CaSi2O5 (P-1), La-on-Ca substitution, growth conditions most conducive to defect formation by ML-r2SCAN with HSE06 band edges (remark: further charges may be stable) → formation energy with Fermi level in mid gap -0.05 eV
In7AlAsP7 (R3m), P on the In site, growth conditions most conducive to defect formation by ML-r2SCAN with HSE06 band edges (remark: further charges may be stable) → formation energy with Fermi level in mid gap 1.55 eV
GaLa3O6 (Cmc21), Si-on-Ga substitution by ML-DD-RSH-CAM (remark: further charges may be stable) → transition level above valence band (+1/0) 6.10 eV
HgK4Br6 (R-3c) by ML-r2SCAN → shear modulus 7.6 GPa
Ag4YSr5 (P4/mmm) by ML-r2SCAN → plasma frequency 3.53 eV
Pmn21 AgCd2GaS4(110) on top of R-3m Bi2Se3(0001) by ML-r2SCAN+rVV10 with HSE06 band edges → valence offset (film less substrate) -0.24 eV
bilayer WS2Br2 by ML-r2SCAN+rVV10 (remark: this method failed a lab check) → work of separation 0.231 J/m²
Pm-3m BaSnO3(110) on R-3m La2GeI2(0001) by ML-r2SCAN+rVV10 with HSE06 band edges → valence offset (film less substrate) -2.29 eV
AuK2CsO2 (Pnma) by ML-HSE06 → electronic permittivity 3.20
RuLa2Sc (Cmcm) by ML-r2SCAN → plasma frequency 2.70 eV
LaGdO2(O2) (P21/m), (11-1) surface by ML-r2SCAN → surface energy 0.74 J/m²
TaS1.52N0.65/1L WS2 stack by ML-r2SCAN with hybrid band edges (remark: a learned potential made the glass; this method failed a lab check) → electron barrier 0.44 eV
Pna21 MgGeN2(010) on Pnma Ca2Si(100) by ML-r2SCAN+rVV10 (remark: this method failed a lab check) → work of separation 1.74 J/m²
In3AlO6 (R-3), N on O's site by ML-r2SCAN with HSE06 band edges (remark: further charges may be stable) → transition level above valence band (+1/0) 1.20 eV
Ta2Hf2Cu3O12 (Pn-3) by ML-r2SCAN+U → bulk modulus 226 GPa
Zn8InSc2 (P4/mmm) by ML-r2SCAN → plasma frequency 5.06 eV